Formula & Symmetry & Theory & Hole mass [m_e] \\
\hline
NbVS$_{2}$O$_{2}$ & P2$_{1}$/m & ML-r²SCAN+rVV10 & 2.55 \\
K$_{2}$CeZr$_{2}$UTeN$_{6}$ & P$\bar{1}$ & ML-r²SCAN & 0.97 \\
BaAg(MoO4)2 & P-1 & ML-r²SCAN & 4.5 \\
Rb$_{3}$La$_{2}$AuS$_{4}$ & R$\bar{3}$m & ML-r²SCAN & 2.29 \\
C$_{24}$H$_{32}$BaN$_{8}$O$_{4}$S$_{2}$ & P$\bar{1}$ & ML-r²SCAN+rVV10 & 14.3 \\
Tl$_{4}$Sb$_{3}$RuO$_{8}$ & I$\bar{4}$2d & ML-r²SCAN+rVV10 & 7.2 \\
Mn$_{6}$OF$_{11}$ & P1 & ML-r²SCAN & 6.8 \\
Ba$_{3}$GaN$_{3}$ & P6$_{3}$/m & ML-r²SCAN & 1.53 \\